1. GaAgGe<sub>2</sub>Se<sub>4</sub>S<sub>2</sub> (Pc): ML-r2SCAN and r2SCAN+rVV10 ε<sub>ion</sub> 2.7
2. melt-quenched amorphous Al<sub>0.76</sub>Zr<sub>0.2</sub>Hf<sub>0.04</sub>O<sub>1.62</sub>: ML-r2SCAN+rVV10 (remark: a learned potential made the glass) bond length averaged over all bonds 1.91 Å
3. Hf<sub>3</sub>ThZr<sub>4</sub>Sn<sub>4</sub>C<sub>4</sub> (Pnma): ML-DFT-r2SCAN binding energy per atom relative to free atoms (SOC included) 6.4 eV per atom
4. PrThPd<sub>6</sub> (P4/mmm): ML-DFT-r2SCAN imaginary part of the dielectric constant due to interband transitions at 1.25 eV 3.1
5. KScP<sub>2</sub>Se<sub>7</sub>(010) surface (P2<sub>1</sub>/c): ML-r2SCAN+rVV10 estimated surface bandgap E<sub>g</sub> 1.8 eV
6. Ti4Fe16SnGe3 (P2/c): ML-DFT-r2SCAN imaginary part of the dielectric constant due to interband transitions at 2 eV 23
7. PbPaBr6 (R-3): ML-r2SCAN+rVV10 shifted to the HSE06 gap 589 nm birefringence 0.015
8. barium telluride (P3<sub>2</sub>21), lanthanum dopant on a barium site (La<sub>Ba</sub>): ML-r2SCAN+rVV10 with HSE06 band edges (remark: further charges may be stable) donor ionization energy (+/0) 0.0 eV